Predictions of a model fitted to DFT for materials that may not exist (not simulated directly).

compound, method, remark, hole barrier from the first layer into the second [eV]
"AlSb₀.₅₆₂₅As₀.₄₃₇₅–MgS₀.₅Se₀.₃₇₅Te₀.₁₂₅ heterointerface, (001) orientation, at the in-plane lattice constant of InP", ML-HSE06 + spin-orbit coupling, this method failed a lab check, 1.77
"GaAs–Ge₀.₂₈₁₂₅Si₀.₇₁₈₇₅ heterointerface, (001) orientation, at the in-plane lattice constant of In₀.₃₇₅Al₀.₆₂₅As", ML-HSE06 + spin-orbit coupling, this method failed a lab check, -0.09